Surrogate-model predictions

We ran ML-estimated r2SCAN+rVV10 on orthorhombic Li2PdO2(001) covered by tetragonal V3B2(100) (remark: this method failed a lab check: work of separation) and found that its work of separation is 3.16 J m-2.